{"formula": "monoclinic ordered Sr0.2Ca0.8O(101)", "sg": "No. 12", "case": "from the bulk band edges", "xc": "ML-DFT (r2SCAN)", "ionization energy [eV]": 4.3}
{"formula": "trigonal Cr2MoAs2O12", "sg": "No. 159", "xc": "ML-r2SCAN+U and HSE06", "static permittivity": 9}
{"formula": "HgTiO3", "sg": "P21/c", "case": "(110) surface", "xc": "ML-DFT (r2SCAN)", "ionization energy [eV]": 7.1}
{"formula": "Nb-terminated NbB2 (0001)/Pt (001) interface", "xc": "ML-r2SCAN+rVV10", "remark": "this method failed a lab check", "work of separation [J/m²]": 6.2}